Surrogate-model predictions

When Be on Hf's site next to Mn on Hf's site in monoclinic HfO2 (space group P21/c) is calculated with ML-predicted HSE06, the association energy (Be_Hf^• + Mn_Hf^• ⇌ (Be_Hf–Mn_Hf)^••, energy released on pairing) is 0.68 eV.
We ran ML-estimated HSE06 on the Mg–S complex (Mg_Al–S_O) in α-Al2O3 (space group R-3c) and found that its association energy (Mg_Al′ + S_O^• ⇌ (Mg_Al–S_O)^×, energy released on pairing) is 0.78 eV.
When S on O's site next to a vacancy of O in monoclinic ZrO2 (space group P21/c) is calculated with surrogate HSE06, the association energy (neutral pair from neutral constituents, energy released on pairing) is 0.26 eV.